Surrogate-model predictions

Crystal & Space group & System & Method & Remark & Result \\
\hline
wurtzite ZnO & - & one C atom in place of a host Zn atom as a nearest neighbour of interstitial Cu & estimated HSE06 & shallow levels aren't counted & +4/+3 thermodynamic level (from VBM) 0.31 eV \\
diamond & - & Mn interstitial adjacent to the Mg-on-C substitution & ML-HSE06 & - & binding energy, neutral complex from neutral partners 6.69 eV \\
monoclinic ZrO2 & P21/c & Cd replacing a Zr atom paired with an extra, interstitial C atom & ML-estimated HSE06 & - & fixed-charge binding energy (q = +2) 2.76 eV \\
bixbyite In2O3 & - & nearest-neighbor pair of an oxygen interstitial and beryllium on the indium site & ML-estimated HSE06 & - & charge-conserving binding energy for Be_In(0) + O_i(0) → Be_In–O_i(0) 1.43 eV \\
3C-SiC & - & Na on the Si site beside Be replacing a Si atom & surrogate HSE06 & - & binding energy of the complex formed via Be_Si(-1) + Na_Si(0) → Be_Si–Na_Si(-1) 1.1 eV \\
monoclinic HfO2 & P21/c & Cu_i-F_i pair & surrogate HSE06 & - & binding energy with the Fermi level at the conduction band's bottom 0.22 eV \\
α-Al2O3 & - & P substituting for O paired with a Co atom at an interstitial site & estimated HSE06 & - & energy released by the reaction P_O(0) + Co_i(+2) → P_O–Co_i(+2) 1.2 eV \\
GaAs & - & W interstitial with charge +2, zinc-blende & ML-r2SCAN & - & diffusion barrier 1.33 eV \\
Si & - & Ba substituting Si and migrating via a Si vacancy in charge state -4, diamond-cubic & estimated r2SCAN & - & long-range migration barrier 2.62 eV \\
alpha-quartz SiO2 & - & interstitial Li next to interstitial Si & ML-predicted HSE06 & - & binding energy (attraction positive) for Li_i(+1) + Si_i(-1) → Li_i–Si_i(0) 2.15 eV \\
GaN & P63mc & migration of interstitial tin, wurtzite, charge 0 & ML-r2SCAN & - & kinetic barrier to long-range diffusion 1.37 eV \\
zinc-blende InP & - & substitutional phosphorus on the indium sublattice next to tantalum replacing an indium atom & ML-estimated HSE06 & - & binding energy for E_F pinned at the valence band's top -1.09 eV \\